As$_2$BaGa$_2$ [I4/mmm], vacancy-mediated Ba self-diffusion, path: the easiest by ML-r2SCAN on a learned potential's paths → migration energy ΔE$_m$ 1.28 eV
a-H-Fe-Al (31 at.% Fe and 19 at.% Al, balance H, ρ = 2.160 g/cm³) by ML-r2SCAN+rVV10 (remark: a learned potential made the glass) → energy of formation 0.10 eV atom⁻¹
(31$\bar{2}$) Mg$_2$O$_{12}$ReSc$_2$WZn$_2$ surface [C2/m] by ML-DFT-r2SCAN → DFT-r2SCAN OOH adsorption energy 2.51 eV
As$_3$NaSi$_3$ [Cmc2$_1$] by ML-r2SCAN+rVV10 → B$_0$ 32.4 GPa